Surrogate-model predictions

surrogate r²SCAN+rVV10 run on RbErS2(10-11) with a lanthanum copper oxyselenide (101) overlayer finished: work per unit area to separate the interface into two free surfaces = 0.8 J/m²
surrogate r²SCAN+rVV10 run on lithium chloride (001)/magnesium(0001) interface (remark: this method failed a lab check: a work of adhesion's change between two substrates) finished: reversible work per unit area to separate the interface into two free surfaces = 0.2 J/m²